Surrogate-model predictions

We ran ML-HSE06 on an extra, interstitial Cr atom paired with interstitial Ge in diamond-cubic Ge (space group Fd-3m) (remark: shallow levels aren't counted) and found that its position of the +1/0 level above the VBM is 0.5 eV.

We ran surrogate HSE06 on a single C atom replacing O adjacent to a single N atom replacing O in β-Ga2O3 (space group C2/m) (remark: shallow levels aren't counted) and found that its position of the +5/+4 level above the VBM is 0.65 eV.

We ran surrogate HSE06 on a Na_Hf substitution next to titanium on the hafnium site in monoclinic HfO2 (space group P21/c) and found that its equilibrium binding energy at mid-gap is 0.46 eV.

When the first-neighbour pair formed by the Sn_Mg substitutional defect and Y substituting for Mg in rock-salt MgO is calculated with ML-estimated HSE06, the binding energy (positive if they attract) (Sn_Mg(0) + Y_Mg(+1) → Sn_Mg–Y_Mg(+1)) is 0.2 eV.

We ran ML-estimated HSE06 on a complex of substitutional antimony on the carbon sublattice and a Cl_i interstitial in 4H-SiC (space group P63mc) and found that its Fermi-level-dependent binding energy at mid-gap is -0.3 eV.

We ran estimated r2SCAN on interstitial Ni with charge +2 in diamond and found that its hopping barrier for long-range diffusion is 1.02 eV.

When Re in interstitial configuration with charge -1 in SiGe (space group F-43m) (ordered zinc-blende) is calculated with ML-HSE06, the hopping barrier for long-range diffusion is 1.36 eV.

We ran estimated HSE06 on the La_Al-Sc_Al complex in α-Al2O3 and found that its fixed-charge binding energy for La_Al(0) + Sc_Al(0) → La_Al–Sc_Al(0) is 0.22 eV.

We ran ML-predicted HSE06 on a P_N substitution beside a Ni_Ga substitution in wurtzite GaN (space group P63mc) and found that its binding energy (attraction positive) for Ni_Ga(-1) + P_N(0) → Ni_Ga–P_N(-1) is 0.33 eV.

We ran ML-predicted HSE06 on a nearest-neighbor pair of a vacant O site and a W_Hf substitution in Hf0.5Zr0.5O2 in hafnia's polar orthorhombic form, with Hf and Zr in alternate (001) planes and found that its binding energy for all-neutral constituents is 0.77 eV.

We ran ML-HSE06 on a complex of the K-on-Hf substitution and one Cd atom in place of a host Si atom at nearest-neighbour separation in hafnon (HfSiO4) and found that its binding energy of the neutral pair is 1.27 eV.

When In on Zn's site next to Re on Zn's site in zincite (ZnO) is calculated with ML-HSE06, the binding energy for In_Zn(+1) + Re_Zn(+3) → In_Zn–Re_Zn(+4) is -1.35 eV.

We ran ML-HSE06 on interstitial Be diffusion in AlN (space group P63mc) (wurtzite, charge 0) and found that its energy barrier for diffusion (excluding formation) is 1.45 eV.

We ran ML-predicted HSE06 on the nearest-neighbour pair of substitutional F on the N site and a single In atom replacing B in cubic BN and found that its reaction energy gain for F_N(-2) + In_B(0) → F_N–In_B(-2) is 3.02 eV.

When a complex of an interstitial vanadium atom and titanium at the beryllium position in wurtzite beryllia (space group No. 186) is calculated with ML-hybrid DFT (HSE06) (remark: shallow levels aren't counted), the double acceptor level (−1/−2) above E_v is 8.73 eV.

We ran surrogate HSE06 on the Ga_Sn-Sc_Sn complex in litharge-type SnO and found that its binding energy (positive if they attract) (Ga_Sn(0) + Sc_Sn(+1) → Ga_Sn–Sc_Sn(+1)) is 0.11 eV.

We ran ML-estimated HSE06 on a single C atom replacing La and a single Ga atom replacing La on neighbouring sites in hexagonal La2O3 and found that its reaction energy gain for C_La(-1) + Ga_La(0) → C_La–Ga_La(-1) is 0.77 eV.

When substitutional silicon on the boron sublattice beside copper substituting for boron in cubic BAs (space group F-43m) is calculated with ML-estimated HSE06 (remark: shallow levels aren't counted), the ε(0/-1) − E_V is 0.76 eV.

We ran ML-HSE06 on the nearest-neighbour pair of interstitial N and one Ga atom in place of a host Zr atom in monoclinic ZrO2 (remark: shallow levels aren't counted) and found that its E(+4/+2) − E_VBM is 0.45 eV.

We ran surrogate HSE06 on the Ag_Si-P_Si complex in silicon (remark: shallow levels aren't counted) and found that its transition level for +1/0 relative to the VBM is 0.31 eV.

When interstitial Br in the +1 charge state in Sc2O3 (space group Ia-3) (bixbyite) is calculated with ML-HSE06, the diffusion barrier is 1.67 eV.

When the P_Ga-H_i pair in zinc-blende GaAs is calculated with ML-estimated HSE06, the binding energy (positive if they attract) (P_Ga(0) + H_i(+1) → P_Ga–H_i(+1)) is 1.66 eV.

When a single Ba atom replacing In next to a single Li atom replacing Ga in InGaZnO4 (space group P2/m) (an ordered alloy) is calculated with ML-predicted HSE06, the pair binding energy (Ba_In(-1) + Li_Ga(-1) → Ba_In–Li_Ga(-2)) is 0.14 eV.

We ran ML-estimated r2SCAN on Ge on interstitial sites in charge state 0 in TiO2 (anatase) and found that its hopping barrier for long-range diffusion is 1.01 eV.